formula  space group  system  method  result
Cd2MnTeO6  P21/c  -  ML-DFT-r2SCAN  bulk modulus 156 GPa
Sb₂S₃(100) (Pnma) on top of SrSnO₃(010) (Pnma)  -  -  ML-r²SCAN+rVV10 with HSE06 band edges  valence offset (film less substrate) 1.86 eV
ZrIr3Si  Pm-3m  (310) surface  ML-r²SCAN+rVV10  work function 4.61 eV
(0 0 1)-oriented orthorhombic Au₂Zn₁₀La surface  Fmmm  -  ML-DFT-r2SCAN  work function 3.96 eV
CuPd(110) deposited on MgWO₄(1̄11) (wolframite type)  -  -  ML-r²SCAN+rVV10 with HSE06 band edges  electron barrier 1.07 eV
monoclinic ZrNb₄C₄N  C2/m  -  ML-DFT-r2SCAN  predicted band gap 0.00 eV
(1 2 2)-oriented orthorhombic Ga₂SrO₄ surface  Ama2  from the bulk band edges  ML-DFT-HSE06  ionization potential 7.57 eV
rhombohedral MgSr₃Te₄  R3̄m  -  ML-DFT-r2SCAN  predicted band gap 2.07 eV